A machine-learned model estimated all of the following values to approximate the stated functional; they are not calculations or measurements. Some random noise has been added.

Within the ML-estimated r2SCAN+rVV10 approximation, the relaxed work of separation (impurity left on the energetically preferred surface) for Ni(111) on IrO2(110) (rutile structure) with 13.8 atoms of H per square nanometre between them (remark: this method has passed no lab check, and failed one on pairs that react) takes the value about 1.17 J/m2.
ML-estimated HSE06 | interstitial H with one Cl atom in place of a host O atom as its nearest neighbour in bixbyite In2O3 | binding energy (cost of moving the two defects far apart, all species neutral) | about -0.45 eV
Estimated segregation energy (best interface site versus semiconductor bulk, negative values favour pile-up) for an interstitial Nb atom at the plane of contact between Cr (bcc) and Si(111) (remark: an idealized interface) (ML-estimated r2SCAN): -3.0 eV.
ML-estimated r2SCAN predicts the bulk-to-interface segregation energy for an interstitial Ag atom placed at the Sc-on-SiGe(001) interface (remark: an idealized interface) to be about -2.0 eV.
Turning to the TiNi3 (relaxed from COD 1010452)/Si(111) interface with a single Sc interstitial (remark: an idealized interface), the ML-estimated r2SCAN bulk-to-interface transfer energy (dopant energy at the best interface site minus that in the semiconductor) amounts to -3.0 eV.
Modelling Mo at an interstitial site at the plane of contact between Li (bcc) and Ge(111) (remark: an idealized interface) with ML-estimated r2SCAN, one finds that the segregation energy (energy change on moving the dopant from inside the semiconductor to its most stable interface site) is about -1.62 eV.
The ML-estimated HSE06 number for the defect-pair binding energy of an extra O atom between lattice sites and Fe at an interstitial site in adjacent positions in the germanium lattice (remark: all defects neutral) is 0.6 eV.
